Surrogate-model predictions for real and hypothetical materials

Formula  Symmetry  System  Theory  Remark  Result
P63/mmc Re(0001)/Pbcn MgTe2O5(110) interface, coincidence cell 2  -  -  ML-r2SCAN+rVV10 with HSE06 band edges  this method failed a lab check  n-SBH 2.03 eV
KAmGeS4  P21, No. 4  S vacancy diffusion, ion charge: -2, path: the easiest  ML-r2SCAN on a learned potential's paths  -  diffusion energy barrier 0.68 eV
Sc8CAs3S3  R-3m, No. 166  -  ML-r2SCAN  -  B0 93 GPa
a-Al0.53Sr0.36Ca0.11Ox  -  -  ML-r2SCAN+rVV10  a learned potential made the glass  Young's modulus (Y) 80 GPa